Rough figures, taken from calculations and perturbed at random.

Applied to S on N's site next to Zn on Al's site in wurtzite AlN (P63mc), approximate HSE06 hybrid DFT gives the (1+/0) level relative to the valence band maximum as about 0.11 eV.
If you need the work of separation for Ba (110) bonded to graphite-type C (0001) (remark: this method failed its lab check), approximate r2SCAN+rVV10 gives about 0.91 J/m2.
The approximate HSE06 hybrid DFT (2+/0) level relative to the valence band maximum for a carbon-on-oxygen substitution neighboring a gallium-on-aluminum substitution (C_O–Ga_Al) in α-Al₂O₃ is about 3.0 eV.
In approximate HSE06 hybrid DFT, the metastable (2−/3−) level relative to the valence band maximum associated with a phosphorus-on-silicon substitution neighboring a silicon-on-hafnium antisite (P_Si–Si_Hf) in zircon-type HfSiO₄ is 5.94 eV.
For S for Ge in the film (site 1, with 4 Ti, 2 Ge and 1 Si as neighbours) at a contact of amorphous Ti0.50(Si,Ge)0.50 on Si0.5Ge0.5, sample 22, we find the approximate r2SCAN (VASP, relaxed) energy change on segregation from the bulk to be -2.97 eV.
Q: What is the approximate r2SCAN meta-GGA partition energy in Al₀.₅Ga₀.₅As relative to GaAs for Mn in place of Al or Ga at the interface of Al0.5Ga0.5As on GaAs(001) (1.56×10¹⁴ per cm²)? A: about 0.04 eV.
Density functional theory with approximate HSE06 hybrid DFT puts the (0/2−) level relative to the valence band maximum for a chlorine-on-tellurium substitution neighboring a chlorine-on-tellurium substitution (Cl_Te–Cl_Te) in zinc telluride ZnTe (F4̄3m) (remark: the host may rearrange around Cl_Te–Cl_Te(0); the host may rearrange around Cl_Te–Cl_Te(-2)) at about 1.96 eV.
